Surrogate-model predictions

Q: What does ML-estimated r2SCAN+rVV10 give for P42/mnm MoO2(100) on Aea2 Si2CN4(100) (remark: this method failed a lab check: work of separation)?
A: The work of separation is 1.08 J/m².

Q: What does ML-estimated r2SCAN+rVV10 give for the CuPd (110)/Si-ended caesium chloride-structured RuSi (111) interface (remark: this method has passed no lab check, and failed one on pairs that react)?
A: The work of separation is 3.69 J/m².

Q: What does ML-estimated r2SCAN+rVV10 give for a Pnma Ni2Si (101)/P-3m1 BaMg2Sb2 (10-11) stack (remark: this method failed a lab check: work of separation)?
A: The work of separation is 1.44 J/m².

Task: estimate the ML-estimated r2SCAN+rVV10 result for an I41md NbP (103)/I4/mcm Ta2B (101) stack.
Answer: work of separation 3.9 J/m²

Q: What does ML-estimated r2SCAN+rVV10 give for a R-3m Ba3V2O8 (0001)/P-3m1 Mg3Nb6O11 (0001) stack?
A: The work of separation is 1.9 J/m².

Q: What does ML-estimated r2SCAN+rVV10 give for a P-3m1 ThCu2P2 (10-11)/Pnnm Bi2O2S (021) stack?
A: The work of separation is 1.48 J/m².

Task: estimate the ML-estimated r2SCAN+rVV10 result for an Im-3m Fe (110)/P63/mcm Hf5Al3N (10-11) stack.
Answer: work of separation 3.69 J/m²

Q: What does ML-estimated r2SCAN+rVV10 give for a P4/mbm Mo3B2 (100)/Cmcm BaPd (111) stack?
A: The work of separation is 2.72 J/m².